Machine-learning estimates, not calculations

Calculations on NiSi(001)/TaGe2(10-10) with estimated r2SCAN+rVV10 yield a work of separation of 3.4 J m⁻².

With estimated r2SCAN+rVV10, we obtain for P63/mmc Na3P(0001) on F-43m BeS(110) a work of separation of 0.3 J m⁻².

With estimated r2SCAN+rVV10, we obtain for Mo2B(211)/BiOBr(001) (remark: this method failed a lab check: work of separation) a work of separation of 0.7 J m⁻².

With estimated r2SCAN+rVV10, we obtain for Th(111)/NaCl(100) (remark: this method failed a lab check: work of separation) a work of separation of 0.3 J m⁻².